Neither calculated nor measured, every value below is a machine-learned model's estimate of what the named method would find. Some random noise has been added.

The ML-estimated HSE06 data give the pair binding energy (energy of the isolated neutral defects minus that of the neutral pair) for the nearest-neighbour pair of interstitial B and a substitutional Bi atom in diamond as about 2.4 eV.
Density functional theory with ML-estimated r2SCAN puts the segregation energy (best interface site versus semiconductor bulk, negative values favour pile-up) for the Ti_i defect at the ZrGe2/SiGe(110) interface (remark: an idealized interface) at -2.13 eV.
For reference, the ML-estimated r2SCAN interfacial work of separation (both surfaces relaxed, impurity retained by the one that binds it more strongly) for C-ended ζ-Fe2N-type W2C(110) coated with Sb(0001), with B at an areal density of 13.4 nm^-2 at the boundary (remark: not checked against measurements) is about 0.5 J/m2.
As for one Cl atom in an interstitial position paired with Fe at a site normally held by Sc at nearest-neighbour distance in Sc2O3, the pairing energy (isolated neutral defects minus neutral pair, positive if bound) with ML-estimated HSE06 comes out at 1.37 eV.
Checked the ML-estimated HSE06 pair binding energy for As on the Se sublattice in the first coordination shell of the Ru adatom in monolayer WSe2 (remark: all defects neutral) and got 1.8 eV.
Using ML-estimated r2SCAN+rVV10, we find that the work of separation after relaxation for Sn(100) on baddeleyite-type HfO2(001) with F at a coverage of 0.33 ML where the two meet (remark: this method failed a lab check: a work of adhesion's change between two substrates) is 1.6 J/m².
Checked the ML-estimated r2SCAN film-substrate work of separation (including relaxation, with the impurity remaining on the surface where it is more stable) for a film of Pb(111) on MoSi2(001) (molybdenum disilicide structure) with 13.7 N atoms per square nanometre at the interface (remark: not checked against measurements) and got 0.60 J/m2.
The ML-estimated HSE06 number for the defect-pair binding energy of interstitial Al with a single Ga atom replacing B as its nearest neighbour in BN (P63/mmc) (remark: all defects neutral) is about 2.4 eV.
Within ML-estimated r2SCAN, the interface segregation energy (referenced to the dopant inside the semiconductor, negative if the best interface site attracts it) for the Ta interstitial at the interface between ErAu (relaxed from COD 1510124) and Si(111) (remark: an idealized interface) comes to -1.7 eV.
Modelling an overlayer of Rh(001) on quartz-type SiO2(0001) with H at an areal density of 5.8 nm^-2 at the buried interface (remark: not checked against measurements) with ML-estimated r2SCAN, one finds that the film-substrate work of separation (including relaxation, with the impurity remaining on the surface where it is more stable) is 0.08 J/m².
We report the ML-estimated HSE06 neutral complex binding energy for one Au atom in place of a host Si atom directly beside one Pd atom in an interstitial position in SiGe (F-43m) as 1.5 eV.
